ML-r²SCAN predicts that Sc₂IrSr₈ (space group P4/mmm) has a total DOS at the Fermi energy calculated with SOC of 0.85 per eV per atom.
ML-r2SCAN+rVV10 predicts that Y3SnSe2 (space group Immm) has a total DOS at the Fermi energy calculated with SOC of 0.299 per eV per atom.